Approximate values from a learned model for real and hypothetical materials (not first-principles results)

- amorphous Hf0.69Co0.2P0.11: ML-DFT (r2SCAN) (remark: a learned potential made the glass) mean nearest-neighbour bond distance 2.954 Å
- amorphous Si0.66B0.27Ge0.07O1.865: ML-r²SCAN+rVV10 (remark: a learned potential made the glass) mean nearest-neighbour bond distance 1.567 Å
- amorphous Cu0.3Fe0.25Ge0.45: ML-DFT (r2SCAN) (remark: a learned potential made the glass) mean nearest-neighbour bond distance 2.575 Å
- amorphous Co0.43Ni0.35In0.22: ML-DFT (r2SCAN) (remark: a learned potential made the glass) mean nearest-neighbour bond distance 2.601 Å
- amorphous Zr0.43Al0.3Hf0.27O1.85: ML-r²SCAN+rVV10 (remark: a learned potential made the glass) mean nearest-neighbour bond distance 2.050 Å
- amorphous Ta0.64Nb0.08Si0.28: ML-DFT (r2SCAN) (remark: a learned potential made the glass) mean nearest-neighbour bond distance 2.898 Å
- amorphous Ge0.37Sb0.18Se0.21S0.24: ML-r²SCAN+rVV10 (remark: a learned potential made the glass) mean nearest-neighbour bond distance 2.486 Å
- amorphous Zr0.64Si0.28B0.08O1.96: ML-r²SCAN+rVV10 (remark: a learned potential made the glass) mean nearest-neighbour bond distance 1.989 Å